Surrogate-model predictions

Crystal	Functional	Remark	Result
Pt(111) deposited on NiSi(011)	estimated r2SCAN+rVV10	-	work of separation per unit area 4.1 J m-2
Pm(0001) deposited on Pt2Si(100)	estimated r2SCAN+rVV10	-	work of separation per unit area 3.4 J m-2
Ti5Si3(10-10) deposited on Ni2Si(001)	estimated r2SCAN+rVV10	-	work of separation per unit area 4.7 J m-2
Nb6C5(021) deposited on MoO3(100)	estimated r2SCAN+rVV10	this method failed a lab check: work of separation	work of separation per unit area 1.9 J m-2
interface between Pd(001) and Ta-terminated ε-Fe2N-structured Ta2N(10−11)	estimated r2SCAN+rVV10	this method has passed no lab check, and failed one on pairs that react	interface separation energy 5.3 J m-2
Y2BiO2(001) deposited on Co2FeAl(110)	estimated r2SCAN+rVV10	-	work of separation per unit area 2.9 J m-2
Pm-3m SmRh(110) on Pmmn TaNi3(001)	estimated r2SCAN+rVV10	-	work of separation per unit area 3.4 J m-2
PdCu3(111) deposited on V3S(101)	estimated r2SCAN+rVV10	-	work of separation per unit area 3.2 J m-2
BaGeF6(11-20) deposited on CdZnTe2(001) [zincblende (100)]	estimated r2SCAN+rVV10	-	work of separation per unit area 0.3 J m-2
I41/amd Sn(101) on R-3 BiI3(0001)	estimated r2SCAN+rVV10	this method failed a lab check: work of separation	work of separation per unit area 0.3 J m-2
Fe4N(111) deposited on SiS2(100)	estimated r2SCAN+rVV10	this method failed a lab check: work of separation	work of separation per unit area 0.8 J m-2
PtIn2(111) deposited on RhTe(10-11)	estimated r2SCAN+rVV10	-	work of separation per unit area 1.7 J m-2
Al(100) deposited on YZn(110)	estimated r2SCAN+rVV10	-	work of separation per unit area 2.3 J m-2
P4/nmm InBi(001) on R-3c Al2O3(11-23)	estimated r2SCAN+rVV10	this method failed a lab check: work of separation	work of separation per unit area 0.6 J m-2
P4/mmm MnPt(101) on Fd-3m YPt2(111)	estimated r2SCAN+rVV10	-	work of separation per unit area 3.5 J m-2
ScAl3(100) deposited on CaTe(100)	estimated r2SCAN+rVV10	this method failed a lab check: work of separation	work of separation per unit area 0.5 J m-2